Surrogate-model predictions

crystal & symmetry & case & theory & remark & result \\
\hline
SiC & - & Co on C moving with a neighbouring V_C with charge +2, 4H & ML-predicted r2SCAN & - & migration barrier 5 eV \\
alpha-Al2O3 & R-3c & As replacing an O atom paired with substitutional Ga on the Al sublattice & ML-predicted HSE06 & - & binding energy with the Fermi level at mid-gap 0.47 eV \\
monoclinic HfO2 & - & single Ni interstitial immediately neighbouring substitutional Re on the Hf site & ML-estimated HSE06 & shallow levels aren't counted & +2/+1 charge-state transition energy above the VBM 2.89 eV \\